Estimated by a model fitted to DFT

ML-predicted r²SCAN+rVV10 predicts that Nb₄O₅(100) (P4₂/nmc) on Ca₃SnO(110) (Pm-3m) (remark: this method failed a lab check: work of separation) has a work of separation of 2.27 J/m².

ML-predicted r²SCAN+rVV10 predicts that a NiAl(110) coating on B-terminated aluminium diboride-structured MgB₂(0001) (remark: this method has passed no lab check, and failed one on pairs that react) has a work of separation of 4.08 J/m².

ML-predicted r²SCAN+rVV10 gives W(110) (Pm-3n) on Nb₅Ge₃(110) (I4/mcm) a work of separation of 5.17 J/m².

ML-predicted r²SCAN+rVV10 predicts that TiRe(100) (Pm-3m) on HfN(100) (Fm-3m) has a work of separation of 6.59 J/m².

ML-predicted r²SCAN+rVV10 gives Al(111) (Fm-3m) on LaNi₂(111) (Fd-3m) a work of separation of 2.69 J/m².

ML-predicted r²SCAN+rVV10 predicts that Fm-3m Pt(110) on Fm-3m LiBr(110) (remark: this method failed a lab check: work of separation) has a work of separation of 0.94 J/m².

ML-predicted r²SCAN+rVV10 predicts that Fd-3m LuRh2(111) on Pa-3 MgSe2(100) (remark: this method failed a lab check: work of separation) has a work of separation of 3.04 J/m².

ML-predicted r²SCAN+rVV10 gives MgTiO₃(01-12) (R-3) on Si₂N₂O(110) (Cmc2₁) a work of separation of 3.11 J/m².

ML-predicted r²SCAN+rVV10 gives Fm-3m Pd(100) on Cmce Bi2TeO6(010) (remark: this method failed a lab check: work of separation) a work of separation of 1.55 J/m².

ML-predicted r²SCAN+rVV10 gives Cmcm YSi(111) on Fm-3m Rh(110) a work of separation of 4.1 J/m².

ML-predicted r²SCAN+rVV10 predicts that NiAl(111) (Pm-3m) on NaInS₂(10-11) (R-3m) (remark: this method failed a lab check: work of separation) has a work of separation of 1.25 J/m².

ML-predicted r²SCAN+rVV10 predicts that P63/mmc Ti3AlC2(0001) on Fm-3m YB12(110) has a work of separation of 5.52 J/m².

ML-predicted r²SCAN+rVV10 predicts that Ru(0001) (P6₃/mmc) on YSi(010) (Cmcm) has a work of separation of 2.98 J/m².

ML-predicted r²SCAN+rVV10 gives V(110) (Im-3m) on Sc₅Ge₃(10-11) (P6₃/mcm) a work of separation of 2.98 J/m².

ML-predicted r²SCAN+rVV10 predicts that Im-3m K(111) on P-3m1 PtSe2(0001) has a work of separation of 0.88 J/m².

ML-predicted r²SCAN+rVV10 predicts that Fddd TiSi2(010) on R-3m Bi2Te2Se(0001) (remark: this method failed a lab check: work of separation) has a work of separation of 0.69 J/m².

ML-predicted r²SCAN+rVV10 predicts that SrHCl(001) (P4/nmm) on CsGeI₃(11-20) (R3m) has a work of separation of 0.17 J/m².

ML-predicted r²SCAN+rVV10 predicts that Ni₃Sn₄(100) (C2/m) on Al(110) (Fm-3m) has a work of separation of 2.78 J/m².

ML-predicted r²SCAN+rVV10 predicts that a Ca(111) coating on rhombohedral trifluoride-structured AlF₃(10−10) (remark: this method failed a lab check: a work of adhesion's change between two substrates) has a work of separation of 1.76 J/m².

ML-predicted r²SCAN+rVV10 gives Cr₂AlC(0001) (P6₃/mmc) on CrBr₃(0001) (R-3) (remark: this method failed a lab check: work of separation) a work of separation of 0.41 J/m².

ML-predicted r²SCAN+rVV10 gives ZrSi(111) (Cmcm) on NiSb₂(010) (Pnnm) a work of separation of 1.56 J/m².

ML-predicted r²SCAN+rVV10 predicts that Y₂BiO₂(103) (I4/mmm) on InS(010) (Pnnm) (remark: this method failed a lab check: work of separation) has a work of separation of 1.32 J/m².

ML-predicted r²SCAN+rVV10 gives a CoAl(110) coating on CrB-structured YSi(010) (remark: this method has passed no lab check, and failed one on pairs that react) a work of separation of 2.46 J/m².

ML-predicted r²SCAN+rVV10 predicts that NbP(101) (I4₁md) on As₂Te₃(100) (C2/m) (remark: this method failed a lab check: work of separation) has a work of separation of 0.83 J/m².

ML-predicted r²SCAN+rVV10 gives TiRe(110) (Pm-3m) on ZrB₂(10-11) (P6/mmm) a work of separation of 4.97 J/m².

ML-predicted r²SCAN+rVV10 predicts that Im-3m Mo(100) on Cmcm ZrSi(111) has a work of separation of 4.05 J/m².

ML-predicted r²SCAN+rVV10 gives Zn₂PN₃(100) (Cmc2₁) on FeP₂(010) (Pnnm) a work of separation of 1.3 J/m².

ML-predicted r²SCAN+rVV10 predicts that VFeSb(110) (F-43m) on YScO₃(001) (Pnma) has a work of separation of 2.37 J/m².

ML-predicted r²SCAN+rVV10 predicts that I-4 Zr3Te(100) on Fd-3m MgAl2O4(100) (remark: this method failed a lab check: work of separation) has a work of separation of 2.59 J/m².

ML-predicted r²SCAN+rVV10 gives MoC(10-10) (P-6m2) on NbAs(103) (I4₁md) a work of separation of 2.4 J/m².

ML-predicted r²SCAN+rVV10 predicts that Mo(111) (Im-3m) on InSe(0001) (P6₃/mmc) (remark: this method failed a lab check: work of separation) has a work of separation of 1.68 J/m².

ML-predicted r²SCAN+rVV10 gives Pd(100) (Fm-3m) on YPtSb(110) (F-43m) (remark: this method failed a lab check: work of separation) a work of separation of 3.07 J/m².